ML estimates for possibly hypothetical materials (not calculations)

formula  space group  theory  IR intensity summed over all modes [km/mol]
Mg2Bi2O7  C2/m, #12  ML-DFT (r2SCAN)  7606
Cs2YLuPb2C2O12  P3m1, #156  ML-r²SCAN and HSE06  16289
C8H10F2MnP4O2  C2/c, #15  ML-r²SCAN+rVV10 and HSE06  3902
Ni7(TeO3)6Cl2  R-3  ML-r²SCAN+U and HSE06  16639
Ba3BiRuIrO9  P-1, #2  ML-r²SCAN and HSE06  19624
Mg30CdZnO32  P4/mmm, #123  ML-DFT (r2SCAN)  37089
AlCuO3  Pnma, #62  ML-DFT (r2SCAN)  3069
Ca3Al2H4  P2_1/c, #14  ML-DFT (r2SCAN)  12172
NaGaH4  Pnma, #62  ML-DFT (r2SCAN)  4108
Y2MgSiO6  Cmc2_1, #36  ML-r²SCAN+U and HSE06  7264
BeCuPbO9  Pnma, #62  ML-DFT (r2SCAN)  5194
MgZnTi2O6  Pccm  ML-r²SCAN+U and HSE06  11552
AgSrF3  Cmcm, #63  ML-r²SCAN+U and HSE06  1004
Sr3Ga2As4  P2_1/c, #14  ML-DFT (r2SCAN)  2469
BiOF  Cc  ML-r²SCAN+rVV10 and r²SCAN  2165
beta-K2SO4-type Cs2ZnCl4  -  ML-r²SCAN+rVV10 and r²SCAN  660